Machine-learning estimates for materials that may not exist (not simulated directly):

Within ML-HSE06, a nickel dopant on a lithium site (Ni_Li) in LiIn₅S₈ (F4̄3m, #216) (remark: further charges may be stable) is found to have a donor ionization energy (+/0) of 0.24 eV. Within ML-r²SCAN with HSE06 band edges, antisite sulfur on the fluorine sublattice (S_F) in TmSF (P4/nmm, #129) (remark: further charges may be stable; 4f levels left out) is found to have a donor ionization energy (+/0) of 1.39 eV. Within ML-HSE06, a tin dopant on an arsenic site (Sn_As) in Ba₃Si₂As₄ (C2/c, #15) (remark: further charges may be stable) is found to have a donor ionization energy (+/0) of 0.95 eV. Within ML-r²SCAN with HSE06 band edges, a sulfur dopant on a phosphorus site (S_P) in phosphorus oxynitride (P1, #1) (remark: further charges may be stable) is found to have a donor ionization energy (+/0) of 3.02 eV. Within ML-HSE06, a chlorine dopant on an oxygen site (Cl_O) in CaPdP₂O₇ (Imma, #74) (remark: further charges may be stable) is found to have a donor ionization energy (+/0) of 1.40 eV. Within ML-HSE06, S on O's site in BaY2Si2O7F2 (P-1) (remark: further charges may be stable) is found to have a donor ionization energy (+/0) of 5.59 eV. H vacancy in Na2PtH6 (Fm-3m) was studied in ML-r²SCAN with HSE06 band edges (remark: further charges may be stable), where its donor ionization energy (+/0) equals 1.97 eV. Within ML-r²SCAN+rVV10 with HSE06 band edges, an arsenic dopant on a germanium site (As_Ge) in BaCu₂GeTe₄ (P3₁21, #152) (remark: further charges may be stable) is found to have a donor ionization energy (+/0) of 0.50 eV. Al on Si's site in Sc2Si2O7 (C2/m) was studied in ML-r²SCAN with HSE06 band edges (remark: further charges may be stable), where its donor ionization energy (+/0) equals 6.08 eV. Al on Zn's site in Zn2Si2As3P (C2) was studied in ML-HSE06 (remark: further charges may be stable), where its donor ionization energy (+/0) equals 0.03 eV. Within ML-r²SCAN with HSE06 band edges, a nitrogen dopant on a selenium site (N_Se) in TlPt₂Se₃ (P3̄m1, #164) (remark: further charges may be stable) is found to have a donor ionization energy (+/0) of 1.05 eV. Within ML-HSE06, an indium dopant on a cadmium site (In_Cd) in Cu₂CdGeSe₂S₂ (Fmm2, #42) (remark: further charges may be stable) is found to have a donor ionization energy (+/0) of 0.00 eV. Within ML-r²SCAN with HSE06 band edges, a carbon dopant on an oxygen site (C_O) in Ca₄Ga₂Si₂O₁₁ (C2, #5) (remark: further charges may be stable) is found to have a donor ionization energy (+/0) of 3.11 eV. Within ML-r²SCAN with HSE06 band edges, a zirconium dopant on a praseodymium site (Zr_Pr) in Pr₅Ir₂O₁₂ (C2/m, #12) (remark: further charges may be stable; 4f levels left out) is found to have a donor ionization energy (+/0) of 0.32 eV. Within ML-r²SCAN with HSE06 band edges, a hydrogen interstitial (Hᵢ) in BaCaAsF (P4/nmm, #129) (remark: further charges may be stable) is found to have a donor ionization energy (+/0) of 1.10 eV. Within ML-DD-RSH-CAM, P on Al's site in In7AlP8 (F-43m) (remark: further charges may be stable) is found to have a donor ionization energy (+/0) of 0.72 eV. Sb vacancy in InSb (F-43m) was studied in ML-DD-RSH-CAM (remark: further charges may be stable), where its donor ionization energy (+/0) equals 0.02 eV. In on Zn's site in CuZn2InSe4 (I-42m) was studied in ML-HSE06 (remark: further charges may be stable), where its donor ionization energy (+/0) equals 0.02 eV. Within ML-r²SCAN+rVV10 with HSE06 band edges, interstitial Mg in ZnMg3Te4 (P-4m2) (remark: further charges may be stable) is found to have a donor ionization energy (+/0) of 0.51 eV. Within ML-HSE06, a fluorine dopant on an oxygen site (F_O) in barium carbonate (Pnma, #62) (remark: further charges may be stable) is found to have a donor ionization energy (+/0) of 2.88 eV. A tin dopant on an indium site (Sn_In) in ordered In₀.₇₅Al₀.₂₅P (P4̄3m, #215) was studied in ML-r²SCAN with HSE06 band edges (remark: further charges may be stable), where its donor ionization energy (+/0) equals 0.02 eV. Within ML-DD-RSH-CAM, an oxygen monovacancy (V_O) in RbLaO₂ (P2₁/c, #14) (remark: further charges may be stable) is found to have a donor ionization energy (+/0) of 1.21 eV. Interstitial selenium (Seᵢ) in Na₆ZnCoHgSe₆ (Pnma, #62) was studied in ML-HSE06 (remark: further charges may be stable), where its donor ionization energy (+/0) equals 1.90 eV. Within ML-DD-RSH-CAM, interstitial nitrogen (Nᵢ) in As₄ON₆ (Pnnm, #58) (remark: further charges may be stable) is found to have a donor ionization energy (+/0) of 2.63 eV. A chlorine dopant on a sulfur site (Cl_S) in BaFe₂S₄ (Fd3̄m, #227) was studied in ML-HSE06 (remark: further charges may be stable), where its donor ionization energy (+/0) equals 0.44 eV. Mg on Ga's site in InGaAs2 (I-42d) was studied in ML-r²SCAN+rVV10 with HSE06 band edges (remark: further charges may be stable), where its donor ionization energy (+/0) equals 1.04 eV. A hydrogen interstitial (Hᵢ) in CdInSbTe (R3m, #160) was studied in ML-HSE06 (remark: further charges may be stable), where its donor ionization energy (+/0) equals 0.00 eV. A palladium dopant on a silicon site (Pd_Si) in Ag₂ZnSiTeS₃ (Cm, #8) was studied in ML-r²SCAN with HSE06 band edges (remark: further charges may be stable), where its donor ionization energy (+/0) equals 1.45 eV. A rhenium dopant on a molybdenum site (Re_Mo) in LiInMo₃O₈ (P3m1, #156) was studied in ML-r²SCAN with HSE06 band edges (remark: further charges may be stable), where its donor ionization energy (+/0) equals 1.44 eV. An antimony monovacancy (V_Sb) in AlGeSb (P3m1, #156) was studied in ML-HSE06 (remark: further charges may be stable), where its donor ionization energy (+/0) equals 0.72 eV. Within ML-HSE06, Br on S's site in LaPS4 (I41/acd) (remark: further charges may be stable) is found to have a donor ionization energy (+/0) of 1.53 eV. A strontium monovacancy (V_Sr) in strontium chlorofluoride (P4/nmm, #129) was studied in ML-r²SCAN with HSE06 band edges (remark: further charges may be stable), where its donor ionization energy (+/0) equals 6.51 eV.